All values below are estimates from a machine-learned model of what the named method would give, not calculations or measurements. Some random noise has been added.

System: Zn(0001) on rhombohedral trifluoride-type AlF3(11-20) with a sheet density of 6.5e14 S atoms per cm² where the two meet (remark: this method failed a lab check: a work of adhesion's change between two substrates); functional: surrogate r2SCAN+rVV10; work of adhesion (energy per area to part the interface into relaxed surfaces, leaving the impurity where the energy is lower): 0.2 J/m2.
Method: surrogate r2SCAN; property: relaxed separation work (lower of the values for leaving the impurity on the film or on the substrate); structure: Ir(111) bonded to TiO2(101) (rutile structure) with C at a dose of 2.0e14 cm^-2 in between (remark: not checked against measurements); value: 0.7 J/m².
In the case of a single N interstitial immediately neighbouring an extra Zr atom between lattice sites in SiGe, ordered as zinc blende (the real alloy is random), the defect-pair binding energy (all species neutral, positive for attraction) from surrogate HSE06 is 2.3 eV.
Turning to a film of Cu(111) on tugarinovite-type MoO2(-101) with F at an areal density of 4.9 nm^-2 at the interface (remark: this method has passed no lab check, and failed one on pairs that react), the surrogate r2SCAN+rVV10 separation energy per unit area (after relaxation, impurity kept on the side that minimizes the energy) amounts to about 1.7 J/m2.
Based on surrogate r2SCAN, the interface segregation energy for N occupying one Si site at an interface site in the TiSi/SiGe(001) stack (remark: an idealized interface) is estimated at about -2.9 eV.
The surrogate HSE06 result for the defect-pair binding energy (all species neutral, positive for attraction) of Sn at a site normally held by Si as a nearest neighbour of a substitutional Zn atom in Si is 0.36 eV.
